These notes report only estimates from a machine-learned model of what the named methods would give, not calculations or measurements. Some random noise has been added.

The table lists the ML-r2SCAN separation energy per unit area (after relaxation, impurity kept on the side that minimizes the energy) for the Ag(111)/SrO(001) (rock salt structure) stack with 1.2e15 atoms/cm² of Si between the layers (remark: not checked against measurements) as 0.8 J/m2.
Result for delafossite-type PtCoO2(01-12) coated with Pt(111), with an amount of S equivalent to 0.67 ML at the boundary (remark: this method has passed no lab check, and failed one on pairs that react), ML-r2SCAN+rVV10 level, interfacial work of separation: 1.3 J/m².
If you need the work of separation (relaxed, with the impurity staying on whichever surface gives the lower energy) for the Rh(111)/SiO2(111) (α-cristobalite structure) stack with 1.9e14 F atoms per square centimetre between the layers (remark: this method failed a lab check: a work of adhesion's change between two substrates), ML-r2SCAN+rVV10 gives 0.8 J/m2.
For the relaxed work of separation (impurity left on the energetically preferred surface) for Zr-ended 211 MAX-type Zr2SnC(0001) covered first with O at a dose of 8.2e14 cm^-2 and then with V(110) (remark: not checked against measurements), the ML-r2SCAN value is about 2.49 J/m2.
Estimated interfacial work of separation for Ag(111) deposited over Zr at a coverage of 0.18 ML on MgAl2O4(001) (spinel structure) (remark: not checked against measurements) (ML-r2SCAN): 0.8 J/m2.
The ML-r2SCAN+rVV10 result for the relaxed work of separation (impurity left on the energetically preferred surface) of the La(111)/B-ended CuAl2-type Ta2B(001) junction incorporating a sheet density of 4.5e14 Cl atoms per cm² (remark: this method has passed no lab check, and failed one on pairs that react) is about 2.4 J/m².
Note that the ML-r2SCAN+rVV10 relaxed work of separation (cost per unit area of detaching the film, with the impurity on the more favourable face) for the Mg(0001)/YSi(010) (CrB structure) boundary decorated with 8.1e14 S atoms per square centimetre (remark: this method has passed no lab check, and failed one on pairs that react) is 1.33 J/m².
For baddeleyite-type HfO2(111) covered first with P at 10.3 atoms per nm² and then with Pd(001) (remark: not checked against measurements), ML-r2SCAN gives the work of separation (relaxed separated slabs minus the joined interface, per unit area, with the impurity on its preferred side) as 0.2 J/m².
With ML-r2SCAN, the relaxed separation energy per unit area for the Pb(111)/Ti-ended 211 MAX-type Ti2AlC(0001) junction incorporating 9.7e14 atoms/cm² of N (remark: not checked against measurements) is about 1.0 J/m2.
ML-r2SCAN relaxed separation work for the In(101)/B-ended aluminium diboride-type TaB2(0001) stack with H at 0.38 monolayer coverage between the layers (remark: not checked against measurements): about 0.6 J/m².
The relaxed separation work (lower of the values for leaving the impurity on the film or on the substrate) that ML-r2SCAN assigns to an interface holding O at 2.43 monolayer coverage between Bi(0001) and orthorhombic perovskite-type LaScO3(010) (remark: not checked against measurements) is 1.2 J/m2.
ML-r2SCAN+rVV10 predicts the relaxed work of separation (impurity left on the energetically preferred surface) for the interface between Os(0001) and B-ended aluminium diboride-type NbB2(0001) containing an amount of Al equivalent to 1/4 ML (remark: this method has passed no lab check, and failed one on pairs that react) to be 2.20 J/m2.
